Estimates for ideal, clean interfaces

| Formula | Functional | Remark | Result |
|---|---|---|---|
| Pnma Cr3C2(100) on Cmcm DyCl3(010) | estimated r²SCAN+rVV10 | this method failed a lab check: work of separation | work of interfacial separation 1.07 J/m² |
| R-3m SrSn2As2(0001) on Pmmn CrSBr(001) | estimated r²SCAN+rVV10 | this method failed a lab check: work of separation | work of interfacial separation 0.29 J/m² |
| cubic ErNiSb(110)/tetragonal MgH2(110) junction | estimated r²SCAN+rVV10 | - | work of interfacial separation 1.24 J/m² |
| hexagonal HfB2(0001)/hexagonal GaN(0001)A junction | estimated r²SCAN+rVV10 | this method failed a lab check: work of separation | work of interfacial separation 4.98 J/m² |
| C15 NdPt2(110)/tetragonal Nb5Se4(100) junction | estimated r²SCAN+rVV10 | - | work of interfacial separation 1.38 J/m² |
| antifluorite Rh2P(111)/orthorhombic CrSBr(001) junction | estimated r²SCAN+rVV10 | this method failed a lab check: work of separation | work of interfacial separation 0.45 J/m² |
| hexagonal Co(10-10)/fcc Cu(111) junction | estimated r²SCAN+rVV10 | - | work of interfacial separation 3.66 J/m² |
| I4/mmm Pa(101) on Pmc21 ScAlN2(100) [wurtzite (11-20)] | estimated r²SCAN+rVV10 | this method failed a lab check: work of separation | work of interfacial separation 3.09 J/m² |
| Pnma PtSi(100) on P63/mmc Mg(10-10) | estimated r²SCAN+rVV10 | - | work of interfacial separation 2.41 J/m² |
| cubic Mg3NF3(100)/monoclinic NdSe2(100) junction | estimated r²SCAN+rVV10 | - | work of interfacial separation 0.87 J/m² |
| tetragonal Ta3B2(110)/SiO2(101) (I-42d) junction | estimated r²SCAN+rVV10 | this method failed a lab check: work of separation | work of interfacial separation 2.89 J/m² |
| monoclinic NbSb2(10-1)/rhombohedral LiCoO2(0001) junction | estimated r²SCAN+rVV10 | this method failed a lab check: work of separation | work of interfacial separation 0.65 J/m² |
| rhombohedral Ti8C5(0001)/hexagonal LiO(0001) junction | estimated r²SCAN+rVV10 | this method failed a lab check: work of separation | work of interfacial separation 10.87 J/m² |
| Sr(111) on Pd2Si(0001) | estimated r²SCAN+rVV10 | this method has passed no lab check, and failed one on pairs that react | work of separation (WoS) 2.06 J/m² |
| Fm-3m Pd(110) on Fm-3m LaSb(100) | estimated r²SCAN+rVV10 | - | work of interfacial separation 2.75 J/m² |
| cubic Mo3Ga(100)/monoclinic Nb2Se(001) junction | estimated r²SCAN+rVV10 | - | work of interfacial separation 2.25 J/m² |